README: all listed values are machine-learned estimates of what the stated method would give and should not be cited as calculations or measurements. Some random noise has been added.

Applied to Co (0001) bonded to TiC (110) with N at a coverage of 0.50 ML in between (remark: this method has passed no lab check, and failed one on pairs that react), ML-predicted r²SCAN+rVV10 gives the interfacial work of separation as about 3.1 J m-2.
If ML-predicted DFT-HSE06 is used for the Fe(i)–Al(Cu) pair in red copper oxide (Pn-3m, cubic), the resulting binding energy Eb for neutral pair from neutral constituents (positive means attraction) is about 2.0 eV.
In the ML-predicted DFT-HSE06 description of Cl on O's site next to In on Cu's site in Cu2O (Pn-3m), the complex binding energy (neutral pair from neutral constituents, energy cost of separating the pair) is 0.91 eV.
This section concerns the Co (0001)/VB (111) interface after the addition of an amount of H equivalent to 0.29 ML (remark: not checked against measurements), whose work of separation (relaxed, with the impurity staying on whichever surface gives the lower energy) in ML-predicted DFT-r2SCAN is about 4.4 J m-2.
For the binding energy (positive if they attract) (between neutral defects) of a nearest-neighbor C_F–Sb_F pair in cubic CaF2, ML-predicted DFT-HSE06 yields 3.62 eV.
The table lists the ML-predicted DFT-r2SCAN interface segregation energy (lowest-energy interface site minus semiconductor bulk site) for the Zn interstitial at the Ge (111) face beneath a layer of TaSi$_{2}$ (remark: an idealized interface) as -2.1 eV.
The entry for the MoN/Si (100) heterointerface hosting interstitial Mn (remark: an idealized interface) records the ML-predicted DFT-r2SCAN segregation energy (dopant energy at the best interface site minus that inside the semiconductor) as -0.88 eV.
The ML-predicted DFT-HSE06 number for the cumulative binding energy of the vacancy-centred Se2SnV cluster in diamond cubic Si (Fd-3m) (remark: all defects neutral) is 5.9 eV.
With the ML-predicted DFT-r2SCAN functional, the solute segregation energy (energy with the dopant at its preferred interface site less that with it in the semiconductor) for interstitial Pt located at the Si (100)/YGe (CrB type) boundary (remark: an idealized interface) works out to about -2.62 eV.
Based on ML-predicted DFT-r2SCAN, the solute segregation energy (energy with the dopant at its preferred interface site less that with it in the semiconductor) for the Cd (hcp)/Si (100) interface with a single Zn atom replacing Si (remark: an idealized interface) is estimated at -1.67 eV.
For the Au–Hf complex (Auᵢ–Hfᵢ) in tetragonal GeO₂, we find the ML-predicted DFT-HSE06 binding energy of the complex (energy released on pairing) for neutral defects to be about 0.9 eV.
For S occupying one Si site sitting between the amorphous Al$_{0.6}$Si$_{0.4}$O$_{1.7}$ film and the Si (100) surface (remark: an idealized interface; a learned potential made the glass), we find the ML-predicted DFT-r2SCAN interface segregation energy to be about -1.7 eV.
When a vacancy of Sb next to interstitial Ti in zinc-blende GaSb (F-43m) is treated with ML-predicted DFT-HSE06, the binding energy (neutral defects, > 0 is attractive) is 2.14 eV.
Here the interstitial binding energy (relative to the existing neutral cluster and a distant neutral interstitial, positive if bound) for elemental silicon containing a single Li interstitial attached to a vacant site bordered by three Ga in substitutional positions is given by ML-predicted DFT-HSE06 as 1.4 eV.
Estimated separation energy per unit area (after relaxation, impurity kept on the side that minimizes the energy) for a film of Mg (0001) on B-terminated MgB$_{2}$ (0001) with P at 0.57 monolayer coverage at the interface (remark: not checked against measurements) (ML-predicted DFT-r2SCAN): 1.62 J m-2.
Within ML-predicted DFT-HSE06, the pairing energy (isolated defects minus complex) for neutral pair from neutral constituents for a pair made of substitutional fluorine and substitutional nickel (F_Ge–Ni_Ge) in diamond-cubic germanium (Fd3̄m) comes to 0.83 eV.
Density functional theory with ML-predicted DFT-HSE06 puts the total neutral-cluster binding energy for a vacant site bordered by three In and one Ga in substitutional positions in α-Ge at 3.50 eV.
Turning to the Bi-on-Mo substitution with the Ag_Mo substitutional defect as its nearest neighbour in 1L MoSe$_{2}$, the ML-predicted DFT-HSE06 binding energy (cost of moving the two defects far apart, all species neutral) amounts to 0.9 eV.
